# Estimates from a network trained on simulations for real and hypothetical materials

ML-RPBE run on Ti4CuCd (space group P4/mmm, No. 123), (101) surface plane finished: OH adsorption energy (RPBE) = -2.02 eV
ML-RPBE run on ordered Zr0.5Ti0.5C (space group R-3m, No. 166), (01-12) surface plane finished: OH adsorption energy (RPBE) = -0.27 eV
ML-r²SCAN run on ordered IrGa1.5Al0.5 (space group Cmmm, No. 65), (131) surface plane finished: r²SCAN adsorption energy of H2O = -0.63 eV
ML-RPBE run on BaPd2CdSn (space group P4/nmm), (112) surface finished: adsorption energy of atomic oxygen at the GGA-RPBE level = 0.23 eV
ML-RPBE run on Y6Ti9Si2PN6 (space group P3m1, No. 156), (10-10) surface plane finished: OH adsorption energy (RPBE) = -2.27 eV
an ML model of the study of adsorption in HSE06 (starting from r2SCAN+rVV10's structures) run on Tm2Pt2In (space group Cmmm), (010) surface finished: hybrid-DFT (HSE06) adsorption energy for *O = -1.49 eV
an ML model of the study of adsorption in HSE06 (starting from r2SCAN's structures) run on InS2BrO8 (space group C2/m, No. 12), (10-1) surface plane finished: HSE06 adsorption energy of OH = 1.95 eV
an ML model of the study of adsorption in HSE06+D4 (starting from r2SCAN's structures) run on Fe4Rh3 (space group I4/mmm, No. 139), (101) surface plane finished: ΔE_H* (HSE06+D4) = -0.79 eV
ML-RPBE run on sodium cobalt oxide (space group P6_3mc, No. 186), (21-30) surface plane finished: adsorption energy of atomic oxygen at the GGA-RPBE level = 1.99 eV
ML-RPBE run on Zn4InSe5 (space group R3m, No. 160), (01-15) surface plane finished: CO adsorption energy (RPBE) = -0.28 eV
ML-RPBE run on SrPdIn (space group Pnma), (101) surface finished: adsorption energy of atomic carbon at the GGA-RPBE level = 3.56 eV
ML-RPBE run on Sn3ZnO (space group Cmcm, No. 63), (130) surface plane finished: CH3 adsorption energy (RPBE) = 0.77 eV
ML-r²SCAN run on CaY2Si6 (space group P6/mmm), (30-31) surface finished: E_ads(S) from r2SCAN = -1.71 eV
ML-RPBE run on Pd4Al3Ge (space group R3, No. 146), (10-11) surface plane finished: adsorption energy of atomic sulfur at the GGA-RPBE level = -0.93 eV
ML-BEEF-vdW, on RPBE's structures run on CuSiO3 (space group R-3), (01-12) surface finished: BEEF-vdW nitrogen adsorption energy E_ads = 2.54 eV
ML-RPBE run on YScNi (space group Cmcm), (010) surface finished: adsorption energy of atomic hydrogen at the GGA-RPBE level = -0.75 eV
ML-r²SCAN run on Zr3Ag2Si3 (space group Cmcm, No. 63), (010) surface plane finished: E_ads(N) from r2SCAN = -1.03 eV
ML-RPBE run on V6Mo5Cr (space group Cmmm, No. 65), (100) surface plane finished: adsorption energy of atomic hydrogen at the GGA-RPBE level = -0.82 eV
ML-BEEF-vdW, on RPBE's structures run on La5PtTe4 (space group I4/mmm, No. 139), (211) surface plane finished: E_ads of CO (BEEF-vdW) = -1.43 eV
ML-RPBE run on LaZr4AlCu2Pt (space group Pmc21), (010) surface finished: adsorption energy of atomic hydrogen at the GGA-RPBE level = -0.74 eV
ML-RPBE run on LiIn2AsS2 (space group I-4m2), (213) surface finished: CO adsorption energy (RPBE) = -0.27 eV
ML-r²SCAN run on BaTa2Ge3Ir3W12 (space group Pm), (101) surface finished: r²SCAN adsorption energy of NH3 = -1.31 eV
ML-RPBE run on NiGa (space group Pbca, No. 61), (001) surface plane finished: OH adsorption energy (RPBE) = 0.10 eV
ML-BEEF-vdW, on RPBE's structures run on Ca4Y3Sn3Ge7 (space group P6/mmm), (10-11) surface finished: BEEF-vdW oxygen adsorption energy E_ads = -1.44 eV
ML-RPBE run on TaTiN (space group P4/nmm, No. 129), (201) surface plane finished: adsorption energy of atomic oxygen at the GGA-RPBE level = -2.64 eV
ML-r²SCAN run on InAlTe3 (space group Cc, No. 9), (010) surface plane finished: E_ads(H) from r2SCAN = 0.45 eV
ML-r²SCAN run on Mn2Pd5Si (space group Pbam, No. 55), (010) surface plane finished: E_ads(O) from r2SCAN = -0.22 eV
an ML model of the study of adsorption in HSE06+D4 (starting from r2SCAN's structures) run on Hf2V2Zn3Ga3 (space group P42/mmc), (001) surface finished: ΔE_S* (HSE06+D4) = -3.18 eV
an ML model of the study of adsorption in HSE06+D4 (starting from r2SCAN's structures) run on Ni2VTe2 (space group P4mm, No. 99), (211) surface plane finished: ΔE_H* (HSE06+D4) = -0.42 eV
ML-RPBE run on Ba3Ta4AsPt4 (space group Im-3), (301) surface finished: adsorption energy of atomic sulfur at the GGA-RPBE level = -2.89 eV
an ML model of the study of adsorption in HSE06+D4 (starting from r2SCAN's structures) run on Na2Al2Te3S (space group C2, No. 5), (101) surface plane finished: ΔE_F* (HSE06+D4) = -0.85 eV
ML-RPBE run on GeSbTe2Se (space group Cmc2_1, No. 36), (010) surface plane finished: adsorption energy of atomic carbon at the GGA-RPBE level = 4.55 eV